# Values estimated by a neural network for materials that may not exist (not simulated directly)

Crystal, Symmetry, Case, Theory, Remark, Result
film of NiP on diamond(111), -, -, ML-r2SCAN, -, energy per unit interface area 3.3 J m-2
orthorhombic Al3GaN4, Pmn21, Mg atom occupying an Al lattice site (Mg_Al), ML-r2SCAN with HSE06 band edges, further charges may be stable, acceptor ionization energy (0/-) 0.9 eV
monoclinic TaSnGaO6, P21/c, -, ML-r2SCAN+rVV10, -, mh* 3.2 m_e
cubic NiBa2TeO6(210) surface, Fm-3m, from the bulk band edges, ML-r2SCAN+U, -, ionization potential (IP) 5.0 eV
a-Hf0.29Ti0.26W0.23Si0.22O2.23, -, -, ML-r2SCAN+rVV10, a learned potential made the glass, E 74 GPa
amorphous As20S80, -, -, ML-r2SCAN+D3, a learned potential made the glass, per-atom formation energy 0.0 eV per atom
Tl9InGa2Te9, P213, -, ML-r2SCAN+rVV10, without LO-TO splitting, highest phonon wavenumber at q = 0 (without LO–TO splitting) 191 cm⁻¹
tetragonal HfSiS(001)/trigonal La2O2Se(0001) interface, -, -, ML-r2SCAN+rVV10, this method failed a lab check, W_sep 0.5 J m-2
In0.8125Al0.1875P/In0.5625Ga0.4375As on In0.375Al0.625As(001), -, -, ML-HSE06 + SOC, this method failed a lab check, barrier height for holes going from In0.8125Al0.1875P to In0.5625Ga0.4375As -0.6 eV
a-Ge0.13As0.6Se0.27, -, -, ML-r2SCAN+rVV10, a learned potential made the glass, density ρ 4.6 g/cc
"film of V3Sn on Si(111), with Pt segregation", -, -, ML-r2SCAN with HSE06 band edges, this method failed a lab check, n-type SBH 0.5 eV
orthorhombic TaGaBa4O8, Cmmm, "neutral Ba vacancy defect (v_Ba), Ba-rich growth conditions", ML-r2SCAN, -, formation energy 8.2 eV
rhombohedral AgScO2(0001)/cubic AlAs(110) heterointerface, -, -, ML-r2SCAN+rVV10 with HSE06 band edges, -, barrier height for holes going from AgScO2 to AlAs -0.5 eV
NbTc on an a-HfO2 substrate, -, -, ML-r2SCAN, a learned potential made the glass, work of separation with slabs frozen at the interface geometry 2.9 J m-2
triclinic Ti10CuN8, P1, -, ML-r2SCAN, -, predicted band-gap energy 0.0 eV
monoclinic Pt7Pd16Ge(10-1) surface, Cm, -, ML-r2SCAN, -, surface energy per unit area 1.8 J m-2
amorphous Si45Al36Ta12Y7 oxide, -, -, ML-HSE06, a learned potential made the glass, predicted band gap including tail states 5.3 eV
Zr2CuAl5, Pbam, -, ML-r2SCAN, -, shear elastic modulus 82 GPa
amorphous In54B35Ge11 oxide, -, -, ML-r2SCAN, a learned potential made the glass, static relative permittivity εr 11
junction between KNbO3 and CaZrO3 (substrate: SrSnO3(001)), -, -, an ML model of a dielectric-dependent hybrid + SOC, this method failed a lab check, barrier height for holes going from KNbO3 to CaZrO3 0.6 eV
In0.8125Al0.125Ga0.0625As/Hg0.6875Cd0.1875Mg0.125S0.875Se0.125 on InAs(110), -, -, ML-HSE06 + SOC, this method failed a lab check, barrier height for electrons going from In0.8125Al0.125Ga0.0625As to Hg0.6875Cd0.1875Mg0.125S0.875Se0.125 -0.4 eV
trigonal Mo2Ti3Ta6Hf4Y, P3m1, -, ML-r2SCAN, -, plasma frequency ωp 2.9 eV
cubic W2Co(100) surface, Im-3m, -, ML-r2SCAN, -, work function 4.3 eV
trigonal La2O3(0001)/trigonal SiO2(01-11) interface, -, -, ML-r2SCAN+rVV10, this method failed a lab check, W_sep 2.3 J m-2
triclinic Rb4PoO4, P-1, As atom occupying an O lattice site (As_O), ML-HSE06, further charges may be stable, acceptor ionization energy (0/-) 2.3 eV
hexagonal Ga6Ni4Ba, P-6m2, -, ML-r2SCAN, -, plasma frequency ωp 4.6 eV
monoclinic HfHgCuKO4, P2/m, Mg atom occupying a Cu lattice site (Mg_Cu), "an ML model of the study of a defect (r2SCAN, against HSE06's band edges)", further charges may be stable, "defect formation energy E_f (EF at midgap, most favorable chemical potentials) 2.4 eV"
orthorhombic PdCo5, Amm2, -, ML-r2SCAN, -, E_form 0.1 eV per atom
Ga(010) contact to 1L HfSe2, -, -, ML-r2SCAN+rVV10 with HSE06 band edges, this method failed a lab check, n-type SBH 0.2 eV
orthorhombic Zr3AlN(021)/rhombohedral LiTaO3(11-20) contact, -, -, ML-r2SCAN+rVV10 with HSE06 band edges, this method failed a lab check, n-type SBH 0.6 eV
trigonal PtMgTeSe6, P-31c, -, ML-r2SCAN, without LO-TO splitting, highest phonon wavenumber at q = 0 (without LO–TO splitting) 258 cm⁻¹
monoclinic PdSiS, P21/c, -, ML-r2SCAN+rVV10, -, mean κ_lat at room temperature with no phonon–isotope scattering (r2SCAN phonon BTE) 27 W m⁻¹ K⁻¹